monoclinic TaSiN₃ in C2/c / ML-r2SCAN+rVV10 (remark: without LO-TO splitting) / highest optical phonon frequency at Γ 1059 cm⁻¹
hexagonal Sc₅CuIr₃ in P6₃/mcm / ML-r2SCAN (remark: without LO-TO splitting) / highest optical phonon frequency at Γ 296 cm⁻¹
ZnInAlO4 in Cmcm / ML-r2SCANh (remark: without LO-TO splitting) / highest optical phonon frequency at Γ 812 cm⁻¹
monoclinic LaTeOS₂ in C2/m / ML-r2SCAN+U (remark: without LO-TO splitting) / highest optical phonon frequency at Γ 538 cm⁻¹